Al0.6Dy0.4O1.5 deposited on GaN by ML-r2SCAN with hybrid band edges (remark: a learned potential made the glass; this method failed a lab check; 4f levels left out) => conduction band offset (Al0.6Dy0.4O1.5 minus GaN) 2.02 eV